compound  method  remark  result
amorphous P₂O₅ on Ga₂AsP  ML-r2SCAN with hybrid band edges  a learned potential made the glass; this method failed a lab check  conduction band offset (CBO, P₂O₅ relative to Ga₂AsP) 3.59 eV
amorphous Al₀.₈Ga₀.₂O₁.₂₉N₀.₁₄ on 3C-SiC  ML-r2SCAN with hybrid band edges  a learned potential made the glass; this method failed a lab check  conduction band offset (CBO, Al₀.₈Ga₀.₂O₁.₂₉N₀.₁₄ relative to 3C-SiC) 1.63 eV
amorphous Sr₀.₈Al₀.₂O₀.₈N₀.₂ on 4H-SiC  ML-r2SCAN with hybrid band edges  a learned potential made the glass; this method failed a lab check  conduction band offset (CBO, Sr₀.₈Al₀.₂O₀.₈N₀.₂ relative to 4H-SiC) -0.57 eV
amorphous GaLaO₃ on single-layer WS₂  ML-r2SCAN with hybrid band edges  a learned potential made the glass; this method failed a lab check  conduction band offset (CBO, GaLaO₃ relative to WS₂) 2.33 eV
amorphous Y₀.₆B₀.₄O₁.₅ on single-layer WS₂  ML-r2SCAN with hybrid band edges  a learned potential made the glass; this method failed a lab check  conduction band offset (CBO, Y₀.₆B₀.₄O₁.₅ relative to WS₂) 3.02 eV
amorphous Tm0.9Sc0.1O1.5 on GaN  ML-r2SCAN with hybrid band edges  a learned potential made the glass; this method failed a lab check; 4f levels left out  conduction band offset (CBO, Tm₀.₉Sc₀.₁O₁.₅ relative to GaN) 1.40 eV
amorphous Lu₀.₅Ta₀.₅O₁.₄₅N₀.₃₆ on InP  ML-r2SCAN with hybrid band edges  a learned potential made the glass; this method failed a lab check  conduction band offset (CBO, Lu₀.₅Ta₀.₅O₁.₄₅N₀.₃₆ relative to InP) 1.89 eV
amorphous Si0.6Ho0.4O1.8 on GaN  ML-r2SCAN with hybrid band edges  a learned potential made the glass; this method failed a lab check; 4f levels left out  conduction band offset (CBO, Si₀.₆Ho₀.₄O₁.₈ relative to GaN) 3.05 eV
amorphous SiO₂ on SiGe  ML-r2SCAN with hybrid band edges, after melting in r2SCAN  this method failed a lab check  conduction band offset (CBO, SiO₂ relative to SiGe) 3.63 eV
amorphous Nb₀.₉Hf₀.₁O₂.₄₅ on single-layer WS₂  ML-r2SCAN with hybrid band edges  a learned potential made the glass; this method failed a lab check  conduction band offset (CBO, Nb₀.₉Hf₀.₁O₂.₄₅ relative to WS₂) 0.00 eV
amorphous Ca₂Hf₂Sb₇ on single-layer WSe₂  ML-r2SCAN with hybrid band edges  a learned potential made the glass; this method failed a lab check  conduction band offset (CBO, Ca₂Hf₂Sb₇ relative to WSe₂) 1.19 eV
amorphous GaLuO₃ on GaN  ML-r2SCAN with hybrid band edges  a learned potential made the glass; this method failed a lab check  conduction band offset (CBO, GaLuO₃ relative to GaN) 0.92 eV
amorphous Ta0.9Ga0.1O2.4 on 4H-SiC  ML-r2SCAN with hybrid band edges  a learned potential made the glass; this method failed a lab check  conduction band offset (CBO, Ta₀.₉Ga₀.₁O₂.₄ relative to 4H-SiC) 0.37 eV
amorphous Hf₀.₉B₀.₁O₁.₉₅ on Ge  ML-r2SCAN with hybrid band edges  a learned potential made the glass; this method failed a lab check  conduction band offset (CBO, Hf₀.₉B₀.₁O₁.₉₅ relative to Ge) 2.79 eV
amorphous Zr₀.₆Al₀.₄O₁.₈ on SiGe₃  ML-r2SCAN with hybrid band edges  a learned potential made the glass; this method failed a lab check  conduction band offset (CBO, Zr₀.₆Al₀.₄O₁.₈ relative to SiGe₃) 2.10 eV
amorphous Ta₀.₇Sr₀.₃O₂.₀₅ on single-layer WSe₂  ML-r2SCAN with hybrid band edges  a learned potential made the glass; this method failed a lab check  conduction band offset (CBO, Ta₀.₇Sr₀.₃O₂.₀₅ relative to WSe₂) 1.33 eV
amorphous Hf0.9Ga0.1O1.95 on InP  ML-r2SCAN with hybrid band edges  a learned potential made the glass; this method failed a lab check  conduction band offset (CBO, Hf₀.₉Ga₀.₁O₁.₉₅ relative to InP) 2.56 eV
amorphous Sn₂In₂O₇ on 4H-SiC  ML-r2SCAN with hybrid band edges  a learned potential made the glass; this method failed a lab check  conduction band offset (CBO, Sn₂In₂O₇ relative to 4H-SiC) -1.85 eV
amorphous TbHoO3 on GaN  ML-r2SCAN with hybrid band edges  a learned potential made the glass; this method failed a lab check; 4f levels left out  conduction band offset (CBO, TbHoO₃ relative to GaN) 1.26 eV
amorphous Hf₀.₇Nb₀.₃O₂.₁₅ on GaN  ML-r2SCAN with hybrid band edges  a learned potential made the glass; this method failed a lab check  conduction band offset (CBO, Hf₀.₇Nb₀.₃O₂.₁₅ relative to GaN) 1.22 eV
amorphous Be₀.₆Hf₀.₄Te₁.₄ on GaN  ML-r2SCAN with hybrid band edges  a learned potential made the glass; this method failed a lab check  conduction band offset (CBO, Be₀.₆Hf₀.₄Te₁.₄ relative to GaN) 1.17 eV
amorphous Pr₂Si₂O₇ on single-layer WSe₂  ML-r2SCAN with hybrid band edges  a learned potential made the glass; this method failed a lab check; 4f levels left out  conduction band offset (CBO, Pr₂Si₂O₇ relative to WSe₂) 2.41 eV
amorphous Al₀.₅Zr₀.₅O₁.₂₇N₀.₃₂ on GaN  ML-r2SCAN with hybrid band edges  a learned potential made the glass; this method failed a lab check  conduction band offset (CBO, Al₀.₅Zr₀.₅O₁.₂₇N₀.₃₂ relative to GaN) 1.37 eV
amorphous Tb1O0.91N0.39 on monolayer WS2  ML-r2SCAN with hybrid band edges  a learned potential made the glass; this method failed a lab check; 4f levels left out  conduction band offset (CBO, Tb₁O₀.₉₁N₀.₃₉ relative to WS₂) 2.22 eV